Estimated by a model fitted to DFT

Compound & Method & Remark & Work of separation W$_{sep}$ [J m-2] \\
\hline
P42/mnm IrO2(100) on Cmcm Pd3Te2(010) & ML-estimated r2SCAN+rVV10 & - & 1.5 \\
Ba (110) on top of Ta$_2$Si (101) & ML-estimated r2SCAN+rVV10 & this method has passed no lab check, and failed one on pairs that react & 1.7 \\
Sr (0001)/Cr$_2$AlC (0001) stack & ML-estimated r2SCAN+rVV10 & - & 2.1 \\
NbB$_2$ (10$\bar{1}$1)/HfC (100) stack & ML-estimated r2SCAN+rVV10 & - & 2.4 \\